Calculated results with some random noise added

monoclinic HfO2 [P21/c], interstitial N next to interstitial N by approximate HSE06 (remark: the host may rearrange around N_i–N_i(-4); N_i–N_i(-4) may not be converged; N_i–N_i(-6) can rearrange into a lower defect; N_i–N_i(-6) is lower with its parts further apart; the host may rearrange around N_i–N_i(-6); N_i–N_i(-6) may not be converged) => -4/-6 thermodynamic level (from VBM) 4.72 eV